Machine-learning estimates, not calculations

a film of Ca2Si(001) on KNdTe2(0001) was studied in estimated r2SCAN+rVV10, where its work of interfacial separation equals 0.6 J m-2.

Within estimated r2SCAN+rVV10, a film of YB12(110) on Nb2GaC(0001) is found to have a work of interfacial separation of 5.1 J m-2.